Estimated by a model fitted to DFT

Task: estimate the ML-r2SCAN+rVV10 result for the Pm-3m LaPd3 (100)/I41/amd Mg2NF (001) interface (remark: this method failed a lab check: work of separation).
Answer: separation work 1.93 J/m2

Task: estimate the ML-r2SCAN+rVV10 result for the Pm-3n Mo3Si (100)/R-3 La4Ti3O12 (10-14) interface (remark: this method failed a lab check: work of separation).
Answer: separation work 1.46 J/m2

Task: estimate the ML-r2SCAN+rVV10 result for the Cmcm SrSn (111)/Fm-3m CaF2 (111) interface (remark: this method failed a lab check: work of separation).
Answer: separation work 0.35 J/m2

Q: What does ML-r2SCAN+rVV10 give for the P41212 MgAs4 (100)/P4/nmm BiOCl (001) interface?
A: The separation work is 0.25 J/m2.

Task: estimate the ML-r2SCAN+rVV10 result for the V (110)/scheelite-type SrMoO4 (001) interface (remark: this method failed a lab check: a work of adhesion's change between two substrates).
Answer: ideal work of separation (W_sep) 2.7 J/m2

Q: What does ML-r2SCAN+rVV10 give for Cmc21 Cs2Se3(110) on P-3m1 SrMg2Sb2(0001)?
A: The separation work is 0.37 J/m2.

Task: estimate the ML-r2SCAN+rVV10 result for the P42/nmc HfO2 (101)/P63/mmc CaIn2P2 (0001) interface.
Answer: separation work 1.04 J/m2

Task: estimate the ML-r2SCAN+rVV10 result for the Fd-3m ZrW2 (100)/P63/mmc Zn (0001) interface.
Answer: separation work 3.42 J/m2

Q: What does ML-r2SCAN+rVV10 give for the R-3c Zr3O (0001)/Fm-3m Ir (100) interface?
A: The separation work is 6.42 J/m2.

Task: estimate the ML-r2SCAN+rVV10 result for the Pm-3n Mo3Si (110)/Fm-3m CaF2 (110) interface (remark: this method failed a lab check: work of separation).
Answer: separation work 1.34 J/m2

Task: estimate the ML-r2SCAN+rVV10 result for the I4/mmm NbPd3 (112)/Pnma CaTiO3 (001) interface (remark: this method failed a lab check: work of separation).
Answer: separation work 1.85 J/m2

Task: estimate the ML-r2SCAN+rVV10 result for the Fd-3m ZnAl2O4 (110)/I-42d ZnGeAs2 (110) interface.
Answer: separation work 1.06 J/m2